Ga4GeS8 (C2/m) by ML-DFT (r2SCAN) (remark: without LO-TO splitting) => highest optical phonon frequency at Γ 403 cm-1
HgNb3O8 (Ibam) by ML-r2SCANh => static dielectric constant 46.0
film of Si<sub>0.7</sub>Nb<sub>0.3</sub>O<sub>1.84</sub>N<sub>0.2</sub> on ML MoTe<sub>2</sub> by ML-r2SCAN with hybrid band edges (remark: a learned potential made the glass; this method failed a lab check) => conduction band offset (insulator relative to the semiconductor) 0.61 eV
amorphous Fe47P27Si26 by ML-DFT (r2SCAN) (remark: a learned potential made the glass) => ρ 5.85 g/cc